Surrogate-model predictions

crystal	functional	remark	ideal work of separation [J/m²]
Ca(001) on HfO2(001) (tetragonal zirconia structure)	ML-estimated r²SCAN+rVV10	this method failed a lab check: a work of adhesion's change between two substrates	1.47
hexagonal NbN(101̄0)/rock-salt LuN(100) interface	ML-estimated r²SCAN+rVV10	this method failed a lab check: work of separation	1.59